Approximate values: calculated results with some random noise added.

In the approximate DFT-r2SCAN description of the In–vacancy pair moving on the Ta sublattice in tantalum (No. 229, bcc), the energy of vacancy formation is about 3.13 eV.
For the Ni–vacancy pair moving on the Cu sublattice in copper, the energy of vacancy formation expected from approximate DFT-r2SCAN is about 1.17 eV.
In this work, the energy of vacancy formation for Nb migration by the vacancy mechanism in Ti (P63/mmc, hcp, on Ti's site, paired with a vacancy of Ti) at the approximate DFT-r2SCAN level is 2.18 eV.
Entry for the Nb–vacancy pair moving on the Pt sublattice in platinum (remark: The lowest form has the vacancy as far from the guest as the definition allows, so they may repel, and be kept together only by the definition): approximate DFT-r2SCAN energy of vacancy formation = about 1.07 eV.
With approximate DFT-r2SCAN, the energy of vacancy formation for the Ni–vacancy pair moving on the Ti sublattice in titanium (No. 194, hcp) is 2.4 eV.
Note on the vanadium–vacancy pair moving on the Au sublattice in gold: energy of vacancy formation with approximate DFT-r2SCAN is about 0.4 eV.
For the energy of vacancy formation of the Mn–vacancy pair moving on the Ti sublattice in titanium (No. 194, hcp), approximate DFT-r2SCAN yields about 2.34 eV.
With exchange and correlation described by approximate DFT-r2SCAN, the energy of vacancy formation for the W–vacancy pair moving on the Au sublattice in gold is 0.8 eV.
At the approximate DFT-r2SCAN level, the energy of vacancy formation for the Mo–vacancy pair moving on the Ta sublattice in tantalum (No. 229, bcc) is 3.2 eV.
Modelling the W–vacancy pair moving on the Rh sublattice in rhodium with approximate DFT-r2SCAN, one finds that the energy of vacancy formation is about 1.8 eV.
For Cu migration by the vacancy mechanism in Mo (Im-3m, bcc, on Mo's site, paired with a vacancy of Mo), we find the approximate DFT-r2SCAN energy of vacancy formation to be 3.26 eV.
Here the energy of vacancy formation for Zn migration by the vacancy mechanism in Nb (Im-3m, bcc, on Nb's site, paired with a vacancy of Nb) is given by approximate DFT-r2SCAN as about 2.44 eV.
With the approximate DFT-r2SCAN functional, the energy of vacancy formation for the Co–vacancy pair moving on the Ag sublattice in silver works out to 1.11 eV.
If you need the energy of vacancy formation for the Re–vacancy pair moving on the Mo sublattice in molybdenum, approximate DFT-r2SCAN gives 3.0 eV.
Approximate DFT-r2SCAN predicts the energy of vacancy formation for the W–vacancy pair moving on the Rh sublattice in rhodium to be 1.32 eV.
Based on approximate DFT-r2SCAN, the energy of vacancy formation for the Sn–vacancy pair moving on the Rh sublattice in rhodium is estimated at 2.3 eV.
